These calculated values have been blurred a little, so none is exact.

Checked the approximate HSE06 pair binding energy ((Ti(Hf)–Y(Hf))¹⁺ from Ti(Hf)¹⁺ + Y(Hf)⁰, positive if bound) for the Ti(Hf)–Y(Hf) pair in monoclinic hafnium zirconate (HfZrO4) (Pc, ordered alloy structure) (remark: the host may rearrange around Ti_Hf–Y_Hf(+1)) and got 0.48 eV.
According to approximate r2SCAN+rVV10 with HSE06 band edges, the valence band offset (BiTeCl relative to MoSeS) for MoSeS/BiTeCl bilayer (remark: this method failed a lab check: barrier for holes) equals -0.7 eV.
Approximate r2SCAN puts the most negative segregation energy for F solute in Ti at 900 K at -0.20 eV.
The entry for I-42m Ag2BaGeS4(001) deposited on I-42d SiO2(001) records the approximate r2SCAN+rVV10 with HSE06 band edges conduction band offset (Ag2BaGeS4 relative to SiO2) as -1.98 eV.
Within the approximate HSE06 approximation, the pair binding energy (neutral defects, positive if bound) for the Ge(Zr)–N(O) pair in monoclinic zirconium(IV) oxide takes the value 1.26 eV.
In the case of the In(Si)–Sn(Si) pair in elemental silicon (Si), the pair binding energy ((In(Si)–Sn(Si))¹⁻ from In(Si)¹⁻ + Sn(Si)⁰, positive if bound) from approximate r2SCAN is -0.50 eV.
The approximate r2SCAN+rVV10 with HSE06 band edges number for the valence band offset (NaErS2 relative to CaMg2Bi2) of R-3m NaErS2(0001) on P-3m1 CaMg2Bi2(0001) (remark: 4f levels left out) is -2.77 eV.
For reference, the approximate r2SCAN (Ansatz, on a learned potential's structure, coarse mesh) segregation energy normalized by the number of defects for a Σ27(115) grain boundary in Cu with S in hole 1 and S for its roomy atom, in a 2-fold cell is about -0.79 eV.
Using approximate r2SCAN (VASP, relaxed), we find that the electron barrier height shift for substitutional P on Si site 4 (3 Ni and 3 Si neighbors) in layer 1 of the a-Ni0.50Si0.50/Si interface (sample 2) is about -0.24 eV.
For reference, the approximate r2SCAN+rVV10 with HSE06 band edges valence band offset (ZrNCl relative to SnSe2) for SnSe2/ZrNCl bilayer (remark: this method failed a lab check: barrier for holes) is -0.52 eV.
Approximate HSE06 with spin–orbit coupling valence band offset (Hg0.125Mg0.875S relative to Zn0.4375Cd0.5625S) for Hg0.125Mg0.875S/Zn0.4375Cd0.5625S on GaAs(110): about -0.40 eV.
In the case of a Σ3(112) grain boundary in W with H at interstitial site 3 and substitutional Si at the tight site, the segregation energy normalized by the number of defects from approximate r2SCAN (VASP, on a learned potential's structure, cutoff ev: 450, mesh ang: 32, semicore: True) is about 0.50 eV.
What does approximate r2SCAN give for the activation barrier for migration along the (0 1 0) plane (upper bound) of diffusion of interstitial Fe in polar orthorhombic hafnium(IV) oxide (q=+3, unpaired electrons: 1) (remark: If the spin changes on the way, to 5 unpaired electrons, the barrier in r2SCAN could be as low as 2.20 eV; If the spin changes on the way, to 5 unpaired electrons, the barrier in HSE06 could be as low as 2.04 eV; If the spin changes on the way, to 3 unpaired electrons, the barrier in r2SCAN in the smaller cell could be as low as 2.30 eV)? about 3.2 eV.
The approximate HSE06 functional places the pair binding energy (neutral defects, positive if bound) for the Mg(Ti)–Sc(Ti) pair in tetragonal strontium titanium trioxide (remark: sensitive to the host's soft mode; the perfect host can distort, which the reference lacks; Mg_Ti–Sc_Ti(0) has rearranged away from the named sites; the host may rearrange around Mg_Ti–Sc_Ti(0); the host may rearrange around Mg_Ti(0)) at about -0.17 eV.
